Surrogate-model predictions

SiC [P63mc], Zr hopping via vacancies, 4H, on C's site, paired with a vacancy of C, charge 0 by ML-predicted HSE06 -> migration barrier 5.24 eV